Estimates, from a fitted model

# ML-estimated highest zone-center phonon frequency [cm⁻¹]; ML-estimated shear modulus [GPa]; ML-estimated formation enthalpy [eV/atom]
Si0.98Sn0.02 is 520 60 -0.04
TbKTe2 is 150 18.3 -1.6
KInH8N4 is 3300 14.9 -0.27
MgS4W is 480 19.5 -0.9
YZnSbO is 420 27.9 -1.8
Tl11As3Se10 is 230 5.8 -0.32
Ca2ScFeO5 is 720 59 -3.0
Al0.8188Ag0.0712B2 is 990 110 -0.11
MgIr is 310 75 -0.31
Ba2EuAgO4 is 530 34.5 -2.6
ErSbO4 is 780 71 -2.7
Si0.72Mn0.28 is 480 119 -0.24
Na3VO4 (trisodium vanadate) (space group #31) is 860 22.9 -2.3
Tl2V3O8 is 960 20.6 -2.1
Li2Ti3NiO8 is 790 72 -2.8
FePO3 is 1100 44.5 -2.1